Ag3P [I4/mmm] was studied in ML-r²SCAN, where its volume-normalized absorption cross section of a small nanosphere in water (400–700 nm) equals 13.2 μm²/μm³.
Within ML-r²SCAN, Ca5VAg6 [Cmmm] is found to have a volume-normalized absorption cross section of a small nanosphere in water (400–700 nm) of 36.9 μm²/μm³.
Within ML-r²SCAN, La2Zn3 [Fdd2] is found to have a volume-normalized absorption cross section of a small nanosphere in water (400–700 nm) of 20.2 μm²/μm³.
Within ML-r²SCAN, La2In3Ge3 [Pmmm] is found to have a volume-normalized absorption cross section of a small nanosphere in water (400–700 nm) of 14.8 μm²/μm³.
NbCrCo2 [Cmcm] was studied in ML-r²SCAN, where its volume-normalized absorption cross section of a small nanosphere in water (400–700 nm) equals 7.88 μm²/μm³.
Ru7Au2 [P-31m] was studied in ML-r²SCAN, where its volume-normalized absorption cross section of a small nanosphere in water (400–700 nm) equals 7.06 μm²/μm³.
Within ML-r²SCAN, Tm2Co12P7 [P-6] is found to have a volume-normalized absorption cross section of a small nanosphere in water (400–700 nm) of 13.8 μm²/μm³.
YPt4GaAl2 [R-3m] was studied in ML-r²SCAN, where its volume-normalized absorption cross section of a small nanosphere in water (400–700 nm) equals 20.5 μm²/μm³.
Within ML-r²SCAN, Sr4La2AlGa2Ag9 [P4mm] is found to have a volume-normalized absorption cross section of a small nanosphere in water (400–700 nm) of 31.7 μm²/μm³.
AuBi2Te4 [P-42m] was studied in ML-r²SCAN+rVV10, where its volume-normalized absorption cross section of a small nanosphere in water (400–700 nm) equals 10.8 μm²/μm³.
Within ML-r²SCAN, SrMgCuGa [Amm2] is found to have a volume-normalized absorption cross section of a small nanosphere in water (400–700 nm) of 20.5 μm²/μm³.
Within ML-r²SCAN, La3Mg6In3Pt7 [P-4m2] is found to have a volume-normalized absorption cross section of a small nanosphere in water (400–700 nm) of 23.1 μm²/μm³.
ScAu2Ga [Cmcm] was studied in ML-r²SCAN, where its volume-normalized absorption cross section of a small nanosphere in water (400–700 nm) equals 15.5 μm²/μm³.
Hf3Zn2Ga3Rh [C2/m] was studied in ML-r²SCAN, where its volume-normalized absorption cross section of a small nanosphere in water (400–700 nm) equals 12.9 μm²/μm³.
LaZnInSi2 [I-4m2] was studied in ML-r²SCAN, where its volume-normalized absorption cross section of a small nanosphere in water (400–700 nm) equals 11.4 μm²/μm³.
CePuMn2As2O2 [P4mm] was studied in ML-r²SCAN, where its volume-normalized absorption cross section of a small nanosphere in water (400–700 nm) equals 9.1 μm²/μm³.